Machine-learning estimates (not simulated directly).

When Ti2C(111) on an AlN(10-10) substrate is calculated with ML-r2SCAN+rVV10 with HSE06 band edges (remark: this method failed a lab check), the φBn is 2.39 eV.

When MgB2(10-10) on a RbSmS2(0001) substrate is calculated with ML-r2SCAN+rVV10 with HSE06 band edges (remark: this method failed a lab check; 4f levels left out), the φBn is 2.92 eV.

We ran ML-r2SCAN+rVV10 with HSE06 band edges on hexagonal NbN(10-11) on an AlAs(110) substrate (remark: this method failed a lab check) and found that its φBn is 0.92 eV.

We ran ML-r2SCAN+rVV10 with HSE06 band edges on P4/mmm MnPt(101) on I4122 CdAs2(100) (remark: this method failed a lab check) and found that its φBn is 0.05 eV.

When Cr2AlC(0001) on an YF3(101) substrate is calculated with ML-r2SCAN+rVV10 with HSE06 band edges (remark: this method failed a lab check), the φBn is 3.12 eV.

When PdHg(101) on an InGaN2(010) [wurtzite (10-10)] substrate is calculated with ML-r2SCAN+rVV10 with HSE06 band edges (remark: this method failed a lab check), the φBn is 0.43 eV.

When Ta2B(001) on a Sr3SiO5(110) substrate is calculated with ML-r2SCAN+rVV10 with HSE06 band edges (remark: this method failed a lab check), the φBn is 2.49 eV.

When I4/mmm In(110) on F-43m CuBr(110) is calculated with ML-r2SCAN+rVV10 with HSE06 band edges (remark: this method failed a lab check), the φBn is 1.21 eV.